Estimates, from a fitted model

Columns: ML-estimated band gap E_g [electronvolts]; ML-estimated bulk modulus [GPa]
Sm0.15La0.85EuO3 (R-3c) 3.50 127
Al0.98Ga0.02As 2.24 74
Zn0.0926Cd0.8334Al0.066Te1.008 1.66 41.9
RbZn2CaBr2O3 5.17 30.2
Rb1.95Cs0.05TeCl6 2.52 15.1
NiC2S1.85O0.15N2 2.48 20.6
GaAs0.96Sb0.04 1.26 72
B6BrNa3O10 6.13 60
La3GaTiTe7 0.34 41.4
GdV3S9 0.77 51
MgZn10HgTe5Se7 1.89 56
Ba3Sm2As4S16 2.48 31.7
Ca2CdAs1.4Sb0.6 1.18 47.5
KGa(TeO3)2 4.12 39.3
C3PH10Cl 6.52 7.5
Sb2H3Br9 2.99 10.1